Estimated by a model fitted to DFT

a HfW2(110)/Gd2Sn2O7(110) junction was studied in ML-predicted r2SCAN+rVV10 (remark: this method failed a lab check: work of separation), where its work of separation W_sep equals 2.7 J m⁻². R-3c LaCuO3(11-20) on F-43m AlP(110) was studied in ML-predicted r2SCAN+rVV10 (remark: this method failed a lab check: work of separation), where its work of separation W_sep equals 3.2 J m⁻². Within ML-predicted r2SCAN+rVV10, Cmcm HfSi2(010) on Pnma SrCO3(101) (remark: this method failed a lab check: work of separation) is found to have a work of separation W_sep of 0.8 J m⁻². a HfSi2(010)/CoSn(0001) junction was studied in ML-predicted r2SCAN+rVV10, where its work of separation W_sep equals 4.2 J m⁻². Within ML-predicted r2SCAN+rVV10, a Mg(10-10)/RbCaF3(100) junction (remark: this method failed a lab check: work of separation) is found to have a work of separation W_sep of 0.6 J m⁻². a Mo2N(100)/LiPd(10-10) junction was studied in ML-predicted r2SCAN+rVV10, where its work of separation W_sep equals 3 J m⁻². the Ce(001)/TiSi2(111) (C54 structure) interface was studied in ML-predicted r2SCAN+rVV10 (remark: this method has passed no lab check, and failed one on pairs that react), where its work of separation W_sep equals 2.7 J m⁻². Within ML-predicted r2SCAN+rVV10, a V2AlC(0001)/Cs2SnCl6(110) junction (remark: this method failed a lab check: work of separation) is found to have a work of separation W_sep of 1.5 J m⁻². a FeP2(101)/GaP(110) junction was studied in ML-predicted r2SCAN+rVV10, where its work of separation W_sep equals 1.5 J m⁻². a Rb3AuO(100)/ThOS(001) junction was studied in ML-predicted r2SCAN+rVV10, where its work of separation W_sep equals 0.6 J m⁻². a NbRu(110)/Hf2Si(211) junction was studied in ML-predicted r2SCAN+rVV10, where its work of separation W_sep equals 4.7 J m⁻². Within ML-predicted r2SCAN+rVV10, a BiSe2(100)/LiAlSi(110) junction is found to have a work of separation W_sep of 1.4 J m⁻². Within ML-predicted r2SCAN+rVV10, a CuAu(101)/Si2CN4(100) junction (remark: this method failed a lab check: work of separation) is found to have a work of separation W_sep of 1.3 J m⁻². Within ML-predicted r2SCAN+rVV10, the Al3Sc(111)/MgO(110) (rock salt type) interface (remark: this method failed a lab check: a work of adhesion's change between two substrates) is found to have a work of separation W_sep of 1.7 J m⁻². a BaNbO3(100)/NbO(110) junction was studied in ML-predicted r2SCAN+rVV10, where its work of separation W_sep equals 1.8 J m⁻². a Ni2Si(100)/Pt3Ge2(100) junction was studied in ML-predicted r2SCAN+rVV10, where its work of separation W_sep equals 3.5 J m⁻². a rhombohedral Ga2O3(01-12)/cubic HfO2(110) junction was studied in ML-predicted r2SCAN+rVV10, where its work of separation W_sep equals 2.1 J m⁻². a PdSb2(110)/KCl(110) junction was studied in ML-predicted r2SCAN+rVV10 (remark: this method failed a lab check: work of separation), where its work of separation W_sep equals 0.5 J m⁻². Cmcm CrB(111) on I4/mcm Ta2Ni(101) was studied in ML-predicted r2SCAN+rVV10, where its work of separation W_sep equals 5.2 J m⁻². Within ML-predicted r2SCAN+rVV10, a HgCdTe2(100) [zincblende (110)]/AlInP2(112) [zincblende (110)] junction is found to have a work of separation W_sep of 0.6 J m⁻². a NbC(100)/Ca(111) junction was studied in ML-predicted r2SCAN+rVV10, where its work of separation W_sep equals 1.7 J m⁻². a CaZn2As2(10-11)/ilmenite-type CaSnO3(01-12) junction was studied in ML-predicted r2SCAN+rVV10, where its work of separation W_sep equals 0.9 J m⁻². I4mm Pb2ZrTiO6(110) [perovskite (100)] on Fm-3m CsF(100) was studied in ML-predicted r2SCAN+rVV10, where its work of separation W_sep equals 1.7 J m⁻². Within ML-predicted r2SCAN+rVV10, Fm-3m VH2(111) on F-43m ZnS(110) (remark: this method failed a lab check: work of separation) is found to have a work of separation W_sep of 0.7 J m⁻².